Ti<sub>2</sub>MnIn (space group P4/mmm) / ML-r2SCAN / average imaginary part of the interband relative permittivity (800–2500 nm) 28.3
CeNiSb<sub>2</sub> (space group P4/nmm) / ML-r2SCAN / average imaginary part of the interband relative permittivity (800–2500 nm) 38.9
TmCd<sub>3</sub>SnHg<sub>3</sub>Sb<sub>2</sub> (space group P6<sub>3</sub>/mmc) / ML-r2SCAN / average imaginary part of the interband relative permittivity (800–2500 nm) 38.2
Sc6BiS4 (space group Cmcm) / ML-r2SCAN / average imaginary part of the interband relative permittivity (800–2500 nm) 36.4
Ti<sub>4</sub>Ta<sub>4</sub>Mo<sub>3</sub> (space group P-1) / ML-r2SCAN / average imaginary part of the interband relative permittivity (800–2500 nm) 58.9
ScMnRu<sub>2</sub> (space group P4/mmm) / ML-r2SCAN / average imaginary part of the interband relative permittivity (800–2500 nm) 35.2
Rh7InSn2 (space group I4/mmm) / ML-r2SCAN / average imaginary part of the interband relative permittivity (800–2500 nm) 59.7
Ti6NiRh5 (space group Immm) / ML-r2SCAN / average imaginary part of the interband relative permittivity (800–2500 nm) 38.3
TaTi<sub>2</sub>ZnFe<sub>5</sub>Rh<sub>3</sub> (space group P4/mmm) / ML-r2SCAN / average imaginary part of the interband relative permittivity (800–2500 nm) 43.9
Ag4Sb2AsSe (space group Fmm2) / ML-r2SCAN+rVV10 / average imaginary part of the interband relative permittivity (800–2500 nm) 24.9
Cr<sub>3</sub>Ni<sub>2</sub>Pt<sub>6</sub>Rh (space group C2/m) / ML-r2SCAN / average imaginary part of the interband relative permittivity (800–2500 nm) 61.3
CeZn<sub>13</sub> (space group Fm-3c) / ML-r2SCAN / average imaginary part of the interband relative permittivity (800–2500 nm) 48.8
Sr<sub>2</sub>Ni<sub>9</sub>Ge (space group Cmmm) / ML-r2SCAN / average imaginary part of the interband relative permittivity (800–2500 nm) 45.4
ordered Ta<sub>2</sub>Al<sub>0.25</sub>In<sub>0.75</sub>B<sub>6</sub> (space group P6<sub>3</sub>22) / ML-r2SCAN / average imaginary part of the interband relative permittivity (800–2500 nm) 41.9
Mg<sub>3</sub>Ga<sub>2</sub>Ni<sub>2</sub>Sn<sub>3</sub>Rh<sub>2</sub> (space group F-43m) / ML-r2SCAN / average imaginary part of the interband relative permittivity (800–2500 nm) 25.3
Sc2Ni2Ga (space group Cmmm) / ML-r2SCAN / average imaginary part of the interband relative permittivity (800–2500 nm) 33.9